Machine-learned estimates follow: all values approximate what the named method would give, and none is a calculation or measurement. Some random noise has been added.

The estimated r2SCAN value of the impurity-modified work of separation for the Mo(110)/rock salt-type NbC(001) stack with F at a coverage of 0.14 ML between the layers (remark: not checked against measurements) is 1.9 J/m2.
With exchange and correlation described by estimated r2SCAN, the relaxed work of adhesion for Sr(001) in contact with CrB-type YSi(010) across an interface containing 4.4 B atoms per square nanometre (remark: not checked against measurements) is 1.4 J/m².
For a system consisting of the Ru(0001)-on-TiO2(110) (rutile structure) interface carrying 5.2 atoms of Zr per square nanometre (remark: this method failed a lab check: a work of adhesion's change between two substrates), the estimated r2SCAN+rVV10 work of adhesion (energy per area to part the interface into relaxed surfaces, leaving the impurity where the energy is lower) is 3.2 J/m².
Estimated r2SCAN+rVV10 puts the relaxed work of separation for Rh(111) on Si-ended La2SiO5(010) (X1 oxyorthosilicate structure) with S at 0.40 monolayer coverage where the two meet (remark: this method failed a lab check: a work of adhesion's change between two substrates) at 0.49 J/m².
For the relaxed work of separation of Ba(110) bonded to TaN-ended ε-Fe2N-type Ta2N(10-11) with O at a dose of 2.8e14 cm^-2 in between (remark: not checked against measurements), estimated r2SCAN yields 1.4 J/m2.
This section concerns the NiAl(110)/MgF2(110) (rutile structure) interface after the addition of C at a dose of 1.3e15 cm^-2 (remark: this method failed a lab check: a work of adhesion's change between two substrates), whose interfacial work of separation (both surfaces relaxed, impurity retained by the one that binds it more strongly) in estimated r2SCAN+rVV10 is 1.04 J/m2.
In this work, the work of separation (relaxed separated slabs minus the joined interface, per unit area, with the impurity on its preferred side) for Rh(001) deposited over B impurities at 3.4e14 cm⁻² on baddeleyite-type HfO2(-111) (remark: not checked against measurements) at the estimated r2SCAN level is 1.0 J/m².
At the estimated r2SCAN+rVV10 level, the relaxed adhesion energy (work per area to split the interface, minimized over which surface keeps the impurity) for Rh(111) on TiO2(110) (rutile structure) with an amount of O equivalent to 0.83 ML between them (remark: this method failed a lab check: a work of adhesion's change between two substrates) is about 0.36 J/m².
Result for Si-ended CoSi(111) (FeSi structure) covered first with a sheet density of 1.2e15 C atoms per cm² and then with W(110) (remark: not checked against measurements), estimated r2SCAN level, work of separation (relaxed, with the impurity staying on whichever surface gives the lower energy): 2.6 J/m2.
Q: What is the estimated r2SCAN+rVV10 work of separation after relaxation for a film of Ag(111) on sinoite-type Si2N2O(010) with an amount of N equivalent to 2/3 ML at the interface (remark: this method failed its lab check)? A: 0.6 J/m2.
In this work, the separation energy per unit area (after relaxation, impurity kept on the side that minimizes the energy) for the Co(0001)/delafossite-type PdCoO2(01-12) junction incorporating a sheet density of 8.7e14 C atoms per cm² (remark: this method has passed no lab check, and failed one on pairs that react) at the estimated r2SCAN+rVV10 level is 1.7 J/m2.
Method: estimated r2SCAN+rVV10; property: relaxed work of separation (impurity left on the energetically preferred surface); structure: Sn(100) on Ti-ended 211 MAX-type Ti2GaC(0001) with N at 8.2 atoms per nm² between them (remark: this method has passed no lab check, and failed one on pairs that react); value: about 1.3 J/m2.
For a system consisting of a film of Nb(110) on Zr-ended orthorhombic perovskite-type CaZrO3(010) with B at 6.2 atoms per nm² at the interface (remark: this method failed a lab check: a work of adhesion's change between two substrates), the estimated r2SCAN+rVV10 interfacial work of separation (both surfaces relaxed, impurity retained by the one that binds it more strongly) is 1.88 J/m2.
The entry for a film of K(110) on LaAlO3(11-20) (rhombohedral perovskite structure) with 8.2 atoms/nm² of Cl at the interface (remark: this method failed a lab check: a work of adhesion's change between two substrates) records the estimated r2SCAN+rVV10 relaxed work of adhesion as 0.4 J/m².
Checked the estimated r2SCAN relaxed film-substrate work of separation for the Ag(001)/MoO2(100) (tugarinovite structure) boundary decorated with Cr at 0.85 monolayer coverage (remark: not checked against measurements) and got 2.0 J/m2.
